Q: What does ML-r²SCAN give for Ni–Li–P metallic glass (52 at.% Ni, 25 at.% Li and 23 at.% P) (remark: a learned potential made the glass)?
A: The mass density is 5.66 g cm⁻³.

Q: What does ML-r2SCAN+rVV10 give for a-HfAlZrO<sub>x</sub> (Hf:Al:Zr = 70:23:7) (remark: a learned potential made the glass)?
A: The mass density is 8.11 g cm⁻³.

Task: estimate the ML-r2SCAN+rVV10 result for a-Si-Ca-O-N (cation ratio Si:Ca = 88:12, N/(N+O) = 0.54) (remark: a learned potential made the glass).
Answer: mass density 2.79 g cm⁻³

Task: estimate the ML-r²SCAN result for amorphous Ni66Pb27Zn7 (remark: a learned potential made the glass).
Answer: mass density 10.12 g cm⁻³

Q: What does ML-r2SCAN+rVV10 give for a-Ge–Te–Se–S (30 at.% Ge, 37 at.% Te, 13 at.% Se and 20 at.% S) (remark: a learned potential made the glass)?
A: The mass density is 4.52 g cm⁻³.

Task: estimate the ML-r2SCAN+rVV10 result for a-AlInSrO<sub>x</sub> (Al:In:Sr = 38:33:29) (remark: a learned potential made the glass).
Answer: mass density 4.77 g cm⁻³

Q: What does ML-r2SCAN+rVV10 give for a-ZnSnSiO<sub>x</sub> (Zn:Sn:Si = 59:28:13) (remark: a learned potential made the glass)?
A: The mass density is 5.52 g cm⁻³.

Task: estimate the ML-r2SCAN+rVV10 result for a-Zr–Te–Se (28 at.% Zr, 20 at.% Te and 52 at.% Se) (remark: a learned potential made the glass).
Answer: mass density 5.18 g cm⁻³

Task: estimate the ML-r2SCAN+rVV10 result for amorphous P7Se93 (remark: a learned potential made the glass).
Answer: mass density 4.07 g cm⁻³

Q: What does ML-r²SCAN give for Fe–Ta–B metallic glass (64 at.% Fe, 6 at.% Ta and 30 at.% B) (remark: a learned potential made the glass)?
A: The mass density is 8.17 g cm⁻³.

Task: estimate the ML-r2SCAN+rVV10 result for amorphous Hf88Fe9Zr3 oxide (remark: a learned potential made the glass).
Answer: mass density 9.12 g cm⁻³

Q: What does ML-r²SCAN give for amorphous Hf63P37 (remark: a learned potential made the glass)?
A: The mass density is 11.44 g cm⁻³.